Estimates, from a fitted model

compound | ML-estimated static dielectric constant
Er2Zr2O2.8S4.2 is 27.8
La2H6S3O12 is 7.9
Ba2LaTaO6 [C2/m] is 38.7
NdSmO3 is 23.9
Na0.5Ag1.5MoO4 is 9.0
PrTaO4 is 21.6
Li2.25Ag0.75VB0.059O4.089 [P2/c, No. 13] is 8.7
Y2SeO2 is 13.0
CuGeBi6Te9S2 is 84
Na2Mg2S6C6N6O3 is 4.43
La3Ta2N5Se2 is 59
Ag2PtF6 is 6.6